At the ML-r²SCAN level, CaIr4 in R-3m shows a cohesive energy of 6.35 eV/atom.
According to ML-r2SCAN+rVV10, K3Na2TlC4N4 in R3m has a cohesive energy of 4.50 eV/atom.
At the ML-r²SCAN level, Ru3FeN in P-4m2 shows a cohesive energy of 5.62 eV/atom.
According to ML-r²SCAN, VIr5P in P-6m2 has a cohesive energy of 6.69 eV/atom.
According to ML-r²SCAN, V5Mo3 in Cmmm has a cohesive energy of 5.14 eV/atom.
At the ML-r2SCAN+rVV10 level, KNa2Bi in Pmmn shows a cohesive energy of 1.91 eV/atom.
According to ML-r²SCAN, Co2Hg in P6/mmm has a cohesive energy of 2.97 eV/atom.
According to ML-r²SCAN, NbRhAl2 in Fm-3m has a cohesive energy of 5.40 eV/atom.
According to ML-r²SCAN, ZrPt6Rh in P-4m2 has a cohesive energy of 6.23 eV/atom.
According to ML-r²SCAN, Mn12PdCu2 in C2/m has a cohesive energy of 3.44 eV/atom.
According to ML-r2SCAN+rVV10, In2Cu2NbTe4 in P3 has a cohesive energy of 3.64 eV/atom.
At the ML-r2SCAN+rVV10 level, YZnGaAs3 in Cmce shows a cohesive energy of 3.68 eV/atom.